# Machine-learning estimates for materials that may not exist (not calculations)

InCrTi2 [P4/mmm, tetragonal], (100)-oriented surface
functional: ML-r2SCAN
electron work function: 3.69 eV